Machine-learning estimates, not calculations

surrogate HSE06 run on baddeleyite-type hafnium oxide, carbon–cadmium complex (C_O–Cd_Hf) finished: complex binding energy (neutral defects, positive = bound) = 5.64 eV
ML-predicted HSE06 run on 4H-silicon carbide, germanium–copper complex (Ge_Si–Cu_i) finished: complex binding energy ((Ge_Si-Cu_i)′ formed from Ge_Si× + Cu_i′, positive = bound) = 0.04 eV